Estimates for ideal, clean interfaces

With ML-predicted r2SCAN+rVV10, we obtain for Li(110) on Y2Si2O7(111) (thortveitite structure) (remark: this method failed a lab check: a work of adhesion's change between two substrates) a work of separation of 1.3 J/m². With ML-predicted r2SCAN+rVV10, we obtain for the Ga(010)/V-terminated SrVO₃(001) interface (remark: this method has passed no lab check, and failed one on pairs that react) a work of separation of 0.9 J/m². Calculations on Zn(0001) on Hf-ended HfB2(0001) (aluminium diboride structure) with ML-predicted r2SCAN+rVV10 (remark: this method has passed no lab check, and failed one on pairs that react) yield a work of separation of 3.1 J/m². Calculations on a hexagonal Pt₂Si₃(0001)/orthorhombic TlF₃(101) stack with ML-predicted r2SCAN+rVV10 (remark: this method failed a lab check: work of separation) yield a work of separation of 4.3 J/m². Calculations on an orthorhombic Sb₂Se₃(100)/cubic CaSe(100) stack with ML-predicted r2SCAN+rVV10 yield a work of separation of 0.3 J/m². Calculations on C2/c SrSiO3(11-1) on I-42d CaGeN2(100) with ML-predicted r2SCAN+rVV10 yield a work of separation of 1.3 J/m². With ML-predicted r2SCAN+rVV10, we obtain for a FeB-type ZrGe(110)/PbFCl-type CaHBr(001) stack (remark: this method failed a lab check: work of separation) a work of separation of 0.3 J/m². With ML-predicted r2SCAN+rVV10, we obtain for a monoclinic Pd₇Se₂(001)/cubic MgAu(110) stack a work of separation of 2.3 J/m². Calculations on a Ruddlesden-Popper Ba₂ZrS₄(110)/InSe(0001) (P6₃/mmc) stack with ML-predicted r2SCAN+rVV10 yield a work of separation of 0.2 J/m². With ML-predicted r2SCAN+rVV10, we obtain for P6422 TaSi2(0001) on P-3m1 SnS2(0001) (remark: this method failed a lab check: work of separation) a work of separation of 1.4 J/m². With ML-predicted r2SCAN+rVV10, we obtain for a hexagonal Ti(101̄1)/cubic Cu₃Au(111) stack a work of separation of 3.7 J/m². With ML-predicted r2SCAN+rVV10, we obtain for the Zr(0001)/K-terminated KMgF₃(001) interface (remark: this method failed a lab check: a work of adhesion's change between two substrates) a work of separation of 0.6 J/m². Calculations on Fd-3m ZnAl2O4(110) on F-43m VFeSb(110) with ML-predicted r2SCAN+rVV10 yield a work of separation of 2.1 J/m². Calculations on an α-V₃S(110)/TiSi₂(001) (Cmcm) stack with ML-predicted r2SCAN+rVV10 yield a work of separation of 2.8 J/m². Calculations on an orthorhombic ZnGeN₂(010)/cubic Cu₃TaS₄(110) stack with ML-predicted r2SCAN+rVV10 yield a work of separation of 0.9 J/m². With ML-predicted r2SCAN+rVV10, we obtain for a B2 TiTc(100)/tetragonal BaS₃(001) stack (remark: this method failed a lab check: work of separation) a work of separation of 3.5 J/m². With ML-predicted r2SCAN+rVV10, we obtain for a hexagonal Nd(0001)/WC-type ZrTe(112̄0) stack a work of separation of 2.1 J/m². Calculations on Pm-3m Na3OCl(110) on Fd-3m C(110) with ML-predicted r2SCAN+rVV10 yield a work of separation of 0.7 J/m². Calculations on an orthorhombic Co₂Si(001)/tetragonal CuAl₂(101) stack with ML-predicted r2SCAN+rVV10 yield a work of separation of 3.7 J/m². Calculations on a cubic ScPt₃(100)/CsCl-type SmRh(100) stack with ML-predicted r2SCAN+rVV10 yield a work of separation of 4.2 J/m². With ML-predicted r2SCAN+rVV10, we obtain for Pm-3m TmIn3(100) on P63/mmc Zr(10-10) a work of separation of 2.9 J/m². Calculations on a tetragonal Y₂BiO₂(101)/rhombohedral Bi(0001) stack with ML-predicted r2SCAN+rVV10 yield a work of separation of 0.5 J/m². Calculations on a CsCl-type LiTl(100)/cubic Sc₄C₃(110) stack with ML-predicted r2SCAN+rVV10 (remark: this method failed a lab check: work of separation) yield a work of separation of 1.6 J/m². With ML-predicted r2SCAN+rVV10, we obtain for the Re(0001)/C49-structured TiSi₂(010) interface (remark: this method has passed no lab check, and failed one on pairs that react) a work of separation of 5 J/m². With ML-predicted r2SCAN+rVV10, we obtain for Fd-3m HfW2(110) on Fd-3m Gd2Sn2O7(110) (remark: this method failed a lab check: work of separation) a work of separation of 2.7 J/m². With ML-predicted r2SCAN+rVV10, we obtain for Pm-3m HfRu(110) on Pnma SrHfO3(001) (remark: this method failed a lab check: work of separation) a work of separation of 2.4 J/m². With ML-predicted r2SCAN+rVV10, we obtain for Pm-3m LiTl(100) on P63mc AlN(10-10) (remark: this method failed a lab check: work of separation) a work of separation of 1.6 J/m². With ML-predicted r2SCAN+rVV10, we obtain for a tetragonal HfSiS(001)/tetragonal Ta₂Ni(110) stack a work of separation of 2.8 J/m². Calculations on F-43m BAs(100) on I4/mmm Na2HgO2(001) with ML-predicted r2SCAN+rVV10 yield a work of separation of 2.6 J/m². With ML-predicted r2SCAN+rVV10, we obtain for an α-Ti₃SiC₂(0001)/tetragonal WB(001) stack a work of separation of 5.3 J/m². With ML-predicted r2SCAN+rVV10, we obtain for a tetragonal TiH₂(101)/tetragonal Ir₃Si(110) stack a work of separation of 4 J/m². With ML-predicted r2SCAN+rVV10, we obtain for an α-Cr₂O₃(0001)/trigonal CaCd₂As₂(0001) stack a work of separation of 1.2 J/m².